Properties predicted by machine learning (not simulated directly):

## cubic cesium phosphate (P213)
ML-r2SCAN results
Pugh's ratio B/G: 2.66

## tetragonal ScAu12Al3 (P4/mmm)
ML-r2SCAN results
Pugh's ratio B/G: 6.59

## rhombohedral TaMo2Mg4Se2 (R3m)
ML-r2SCAN+rVV10 results
Pugh's ratio B/G: 2.08

## triclinic IrV5(PO4)6 (P1)
ML-r2SCAN+U results
Pugh's ratio B/G: 2.87

## orthorhombic BaSr2RuO5 (Immm)
ML-r2SCAN results
Pugh's ratio B/G: 1.96

## triclinic Li7OsO6 (P1)
ML-r2SCAN results
Pugh's ratio B/G: 1.63

## orthorhombic La4C2O (P21212)
ML-r2SCAN results
Pugh's ratio B/G: 2.28

## cubic Co2GaO4 (Fd-3m)
ML-r2SCAN+U results
Pugh's ratio B/G: 2.59

## orthorhombic SmNiSb2 (Immm)
ML-r2SCAN results
Pugh's ratio B/G: 2.02

## orthorhombic Ga2Ag6Sn2Te5Se5 (Cmc21)
ML-r2SCAN+rVV10 results
Pugh's ratio B/G: 3.68

## tetragonal SrVN2 (P4/nmm)
ML-r2SCAN results
Pugh's ratio B/G: 2.26

## tetragonal Bi2AuSnO (P4/mmm)
ML-r2SCAN results
Pugh's ratio B/G: 4.20